Calculated results with some random noise added

4H-SiC, N_C + V_C complex carrying total charge +2, unpaired electrons: 1 by approximate r2SCAN → migration barrier (within the (0 0 1) plane) 5.08 eV
hcp Ti, In_Ti + V_Ti complex by approximate r2SCAN → migration barrier (within the (0 0 1) plane) 0.77 eV
YOF (space group R-3m), Na interstitial in charge state +1, rhombohedral by approximate r2SCAN → migration barrier (within the (0 0 1) plane) 3.54 eV
GaP (space group F-43m), La migration by the interstitial mechanism, zinc-blende, charge +3 by approximate r2SCAN → migration energy (in all three dimensions) 0.75 eV
ZrO2, S_O-V_O pair in charge state +2, monoclinic by approximate r2SCAN → migration barrier (within the (1 0 0) plane) 2.87 eV
LiTaO3 (space group R3c), Br interstitial, q = +1, rhombohedral by approximate HSE06 → long-range migration barrier (along [1 2 -1]) 1.21 eV
CaF2, +1 state of Na in interstitial configuration, fluorite-type by approximate r2SCAN → long-range migration barrier (in all three dimensions) 3.03 eV
wurtzite GaN, vacancy-assisted La on Ga sites (with V_Ga) in the -3 charge state by approximate r2SCAN → kinetic barrier to long-range diffusion (within the (0 0 1) plane) 2.44 eV
TiC (space group Fm-3m), Pd migration by the vacancy mechanism, rock-salt, on Ti's site, paired with a vacancy of Ti by approximate r2SCAN (remark: The search reached its limit of time before it had tried every likely hop, so a lower path is likelier than usual; The C atoms round a vacancy of Ti can bond to each other in many ways, of which a search meets only some) → energy barrier for diffusion (excluding formation) (in all three dimensions) 6.5 eV
HfO2 (space group P21/c), diffusing S interstitials carrying total charge -2, monoclinic by approximate r2SCAN (remark: r2SCAN's barrier changed by +0.62 eV from the smaller supercell to the larger, so it may not be converged in the cell's size; The r2SCAN search in 240 sites also met a path whose top is at only about 1.2 eV) → energy barrier for diffusion (excluding formation) (within the (1 0 0) plane) 1.73 eV
fcc Ir, Cr on the Ir site paired with a Ir vacancy by approximate r2SCAN → rate-limiting migration barrier (in all three dimensions) 3.06 eV
AlN, Zn on interstitial sites in charge state +2, wurtzite by approximate r2SCAN → migration barrier (within the (0 0 1) plane) 0.99 eV